- WO3 (P21/c), interstitial Li: ML-r2SCAN with HSE06 band edges (remark: further charges may be stable) transition level below conduction band (+1/0) 0.00 eV
- SnS₃ (P4̄2₁m), Br_S: ML-HSE06 (remark: further charges may be stable) transition level below conduction band (+1/0) 0.50 eV
- PbTi2O6 (C2/m), Cl on O's site: ML-HSE06 (remark: further charges may be stable) transition level below conduction band (+1/0) 0.00 eV
- InGa3As4 (P-43m), Cr on Ga's site: ML-DD-RSH-CAM (remark: further charges may be stable) transition level below conduction band (+1/0) 0.93 eV
- Na₂CdSnSe₃S (Cm), V_Sn: ML-r2SCAN+rVV10 with HSE06 band edges (remark: further charges may be stable) transition level below conduction band (+1/0) 1.08 eV
- BaMgTe₂ (Pnma), I_Te: ML-r2SCAN+rVV10 with HSE06 band edges (remark: further charges may be stable) transition level below conduction band (+1/0) 0.01 eV
- Mg3Sb2 (P-3m1), Te on Sb's site: ML-r2SCAN+rVV10 with HSE06 band edges (remark: further charges may be stable) transition level below conduction band (+1/0) 0.00 eV
- Ag₂VO₂(AsO₄) (P1̄), Ni_V: ML-r2SCAN with HSE06 band edges (remark: further charges may be stable) transition level below conduction band (+1/0) 2.52 eV
- CaInF5 (C2/c), interstitial F: ML-HSE06 (remark: further charges may be stable) transition level below conduction band (+1/0) 6.41 eV
- In₄Hf₃O₁₂ (P1̄), Mn_In: ML-HSE06 (remark: further charges may be stable) transition level below conduction band (+1/0) 2.21 eV
- Ga2S3 (Cc), interstitial Ga: ML-r2SCAN+rVV10 with HSE06 band edges (remark: further charges may be stable) transition level below conduction band (+1/0) 0.70 eV
- ordered Ga₀.₂In₀.₈P (Imm2), P_In: ML-r2SCAN with HSE06 band edges (remark: further charges may be stable) transition level below conduction band (+1/0) 0.44 eV
- CaAgSb (Pnma), C_Sb: ML-HSE06 (remark: further charges may be stable) transition level below conduction band (+1/0) 0.63 eV
- indium phosphide (InP) (P6₃mc), Si_P: ML-HSE06 (remark: further charges may be stable) transition level below conduction band (+1/0) 1.50 eV
- Y₅ScN₆ (C2/m), Ti_Y: ML-HSE06 (remark: further charges may be stable) transition level below conduction band (+1/0) 0.00 eV
- ordered Mg₀.₇₅Zn₀.₂₅O (P4/mmm), Tm_Mg: ML-DD-RSH-CAM (remark: further charges may be stable; 4f levels left out) transition level below conduction band (+1/0) 0.30 eV
- MgZnSn2As4 (I-4), As vacancy: ML-HSE06 (remark: further charges may be stable) transition level below conduction band (+1/0) 0.59 eV
- CaYCuTeSe2 (Cmcm), F on Se's site: ML-r2SCAN+rVV10 with HSE06 band edges (remark: further charges may be stable) transition level below conduction band (+1/0) 0.05 eV
- Ca2ThO4 (Pbam), Nb on Th's site: ML-HSE06 (remark: further charges may be stable) transition level below conduction band (+1/0) 1.75 eV
- Mg₂CdSe₃ (Cc), Sc_Mg: ML-HSE06 (remark: further charges may be stable) transition level below conduction band (+1/0) 0.15 eV
- Cs2YTmO4 (P1), Al on Tm's site: ML-DD-RSH-CAM (remark: further charges may be stable; 4f levels left out) transition level below conduction band (+1/0) 4.12 eV
- M-fergusonite thulium niobate, V_O: ML-HSE06 (remark: further charges may be stable; 4f levels left out) transition level below conduction band (+1/0) 1.43 eV
- CdCa₄O₅ (I4̄m2), Au_Cd: ML-r2SCAN with HSE06 band edges (remark: further charges may be stable) transition level below conduction band (+1/0) 2.41 eV
- SrMgO₂ (I4₁/amd), N_O: ML-r2SCAN with HSE06 band edges (remark: further charges may be stable) transition level below conduction band (+1/0) 3.78 eV
- WMoSe₂S₂ (P6̄m2), Cl_S: ML-r2SCAN+rVV10 with HSE06 band edges (remark: further charges may be stable) transition level below conduction band (+1/0) 0.24 eV
- Ba3Zr2O7 (I4/mmm), C on O's site: ML-r2SCAN with HSE06 band edges (remark: further charges may be stable) transition level below conduction band (+1/0) 1.99 eV
- Ba₆Ti₇B₆PtO₃₀ (P4/nmm), Ba_Pt: ML-r2SCAN with HSE06 band edges (remark: further charges may be stable) transition level below conduction band (+1/0) 2.26 eV
- Sr₃P₆O₆N₈ (P3̄), Si_N: ML-HSE06 (remark: further charges may be stable) transition level below conduction band (+1/0) 3.58 eV
- boron thiophosphate (BPS₄) (I222), Ge_B: ML-HSE06 (remark: further charges may be stable) transition level below conduction band (+1/0) 1.44 eV
- lithium hexafluoroniobate (LiNbF₆) (R3̄), Nb_Li: ML-r2SCAN with HSE06 band edges (remark: further charges may be stable) transition level below conduction band (+1/0) 1.36 eV
- MoSi2 (P6222), interstitial H: ML-r2SCAN with HSE06 band edges (remark: further charges may be stable) transition level below conduction band (+1/0) 0.02 eV
- cadmium germanium nitride (CdGeN₂) (Pna2₁), Pr_Cd: ML-r2SCAN with HSE06 band edges (remark: further charges may be stable; 4f levels left out) transition level below conduction band (+1/0) 0.00 eV